ML estimates

crystal	symmetry	case	functional	remark	result
CuDy₂RbSe₄	Cmcm	-	ML-r2SCAN+rVV10 shifted to the HSE06 gap	-	optical absorption edge at 10 μm⁻¹ (direct transitions only) 3.18 eV
Co₆HfN₆	P6/mmm	-	ML-DFT (r2SCAN)	-	interband contribution to ε2 at 3 eV 12.6
cubic PtAl(100)/hexagonal MoTe₂(0001) interface	-	-	ML-r2SCAN+rVV10 with HSE06 band edges	this method failed a lab check	hole barrier height 0.83 eV
Ca5Ir2Te	I4/mcm	-	ML-DFT (r2SCAN)	-	resistivity scaling figure of merit ρλ for the best axis 31.5 ×10⁻¹⁶ Ω m²
La₃Rh₂Zn₂	Immm	-	ML-DFT (r2SCAN)	-	predicted fundamental gap including spin–orbit effects 0.00 eV
ordered SrTe₀.₇₅S₀.₂₅	P2/c	-	ML-r2SCAN+rVV10	-	lattice vibrational free energy at 1000 K -495 meV/atom
FeIrNi₂	Pmmn	-	ML-DFT (r2SCAN)	-	unscreened Drude plasma energy 4.32 eV
Li2HgSiTe2Se2	Cm	(110) surface	ML-r2SCAN+rVV10	-	predicted band gap at the surface 1.34 eV
As₅GeLa₈	I4̄	-	ML-r2SCAN+rVV10	-	density of states at the Fermi energy including spin-orbit interaction 0.96 per eV per atom
Mo₃Na₄O₈	C2	-	ML-r2SCAN+U	-	predicted fundamental gap including spin–orbit effects 1.66 eV
BrIrS	Pmmn	-	ML-r2SCAN + SOC	-	VB spin-splitting coefficient α 0.0000 eV Å
PrS₃Yb	Cmcm	-	ML-DFT (r2SCAN)	-	lattice vibrational free energy at 50 K 32.1 meV/atom